A fitted model's guesses for known or invented materials:

ML-HSE06 + SOC run on AlAs1−xPx (x = 0.1875)/GaAs1−xPx (x = 0.0625) (substrate: Ge(110)) (remark: this method failed a lab check) finished: electron barrier from the first layer into the second = 0.00 eV
ML-HSE06 + SOC run on In0.1875Ga0.8125As0.6875Sb0.3125/Hg0.625Zn0.375S0.75Te0.25 (substrate: InP(001)) (remark: this method failed a lab check) finished: electron barrier from the first layer into the second = -0.50 eV
ML-HSE06 + SOC run on In0.1875Al0.75Ga0.0625As/GaAs1−xSbx (x = 0.5) (substrate: InP(110)) (remark: this method failed a lab check) finished: electron barrier from the first layer into the second = -0.26 eV
ML-HSE06 + SOC run on In0.1875Ga0.8125As0.6875P0.3125/AlAs0.125P0.875 on AlP(001) (remark: this method failed a lab check) finished: electron barrier from the first layer into the second = -0.44 eV
ML-HSE06 + SOC run on Si1−xGex (x = 0.65625)/InAs (substrate: InP(001)) (remark: this method failed a lab check) finished: electron barrier from the first layer into the second = -0.30 eV
ML-HSE06 + SOC run on Al0.1875Ga0.8125N/In0.25Al0.125Ga0.625N on AlN(0001) (remark: this method failed a lab check) finished: electron barrier from the first layer into the second = -0.81 eV
ML-HSE06 + SOC run on ZnxCd1−xSe (x = 0.5625)/CdSe1−xSx (x = 0.3125) (substrate: InP(001)) (remark: this method failed a lab check) finished: electron barrier from the first layer into the second = -0.35 eV
ML-HSE06 + SOC run on In0.8125Ga0.1875P/Al0.5625Ga0.4375Sb on InAs(001) (remark: this method failed a lab check) finished: electron barrier from the first layer into the second = 0.91 eV